SnO(001)/HgCdTe2(001) [zincblende (100)] heterointerface
functional: ML-r2SCAN+rVV10 with HSE06 band edges
valence band offset of SnO with respect to HgCdTe2: 0.42 eV

Ga3SiCN3 [Pm], (10-2) surface
functional: ML-r2SCAN meta-GGA
surface energy γ: 2.17 J m⁻²

CuSi15In8P8 [No. 5], (100) face
functional: ML-r2SCAN meta-GGA
surface energy γ: 0.93 J m⁻²

Zn2H20C27N6O7 [No. 2]
functional: ML-r2SCAN+rVV10
effective mass of a hole (m*h): 10.7 m0

HfNi2Si2/BAs(001) interface
functional: ML-r2SCAN meta-GGA
interface energy E_int: 1.29 J m⁻²

PbZrO3/Ba0.5Sr0.5Hf0.25Ti0.75O3 heterojunction (substrate: PbZrO3(001))
functional: an ML model of a dielectric-dependent hybrid + spin-orbit coupling
remark: this method failed a lab check
conduction band offset of Ba0.5Sr0.5Hf0.25Ti0.75O3 with respect to PbZrO3: -0.77 eV

Sr [Im-3m], dilute Y solute
functional: ML-r2SCAN meta-GGA
ΔH_sol (elemental solute reference): 0.85 eV

Ti4RuSi [No. 2]
functional: ML-r2SCAN meta-GGA
ħω_p: 2.08 eV